Calculated results with some random noise added

approximate HSE06 run on monoclinic hafnium(IV) oxide, complex of interstitial hydrogen and a substitutional strontium impurity at the hafnium site (remark: the host may rearrange around Sr_Hf–H_i(+1); the host may rearrange around Sr_Hf(0)) finished: binding energy (positive if they attract) (Sr_Hf(0) + H_i(+1) → Sr_Hf–H_i(+1)) = -0.1 eV
approximate HSE06 run on 4H-carborundum, complex of a silicon-site vacancy and a substitutional aluminum impurity at the silicon site (remark: Al_Si–v_Si(-1) can rearrange into a lower defect; Al_Si–v_Si can rearrange into a lower defect) finished: transition level below conduction band (-1/-2) = 0.8 eV